Crystal  Functional  Remark  Band offset VBM(Ge) − VBM(In<sub>0.1875</sub>Al<sub>0.75</sub>Ga<sub>0.0625</sub>As<sub>0.6875</sub>Sb<sub>0.3125</sub>) [eV]
Ge–In<sub>0.1875</sub>Al<sub>0.75</sub>Ga<sub>0.0625</sub>As<sub>0.6875</sub>Sb<sub>0.3125</sub> heterointerface, coherently strained to (001)-oriented GaAs  ML-HSE06 with spin–orbit coupling  this method failed a lab check  0.43